ML-r2SCAN+rVV10 predicts that Al₄PS₃Cl₃ (R3̄m, #166) has an estimated energy band gap of 2.72 eV.
ML-r2SCAN and r2SCAN+rVV10 predicts that LiBiS₂ (P2₁/c, #14) has a clamped-ion dielectric permittivity ε(∞) of 8.7.
ML-r2SCAN meta-GGA gives BaPdMoO₆ (P312, #149) an average linear thermal expansivity at T = 300 K of 6.4 10⁻⁶/K.
ML-r2SCAN+rVV10 with HSE06 band edges gives V_O in Lu₆TeO₁₂ (R3̄, #148) (in the growth that favours it most) (remark: further charges may be stable) a formation energy for EF in the middle of the band gap of 1.80 eV.
ML-r2SCAN with HSE06 band edges gives Co_Ge in Os₂Ge₃ (Pbcn, #60) (remark: further charges may be stable) a (0/−) thermodynamic transition level above the valence band edge of 0.35 eV.
ML-RPBE predicts that a (112)-oriented YRuGaSb₃ surface (P4/nmm, #129) has an adsorption energy of OH calculated with the RPBE functional of -0.73 eV.
ML-r2SCAN+rVV10 predicts that a (100)-oriented KRb₁₃Li₂As₆S₁₇ surface (P4mm, #99) has a surface formation energy of 0.33 J/m2.
ML-HSE06 hybrid DFT gives Ba₇Nd₁₄Cu₈GeO₃₈ (Cmmm, #65) a clamped-ion dielectric permittivity ε(∞) of 4.38.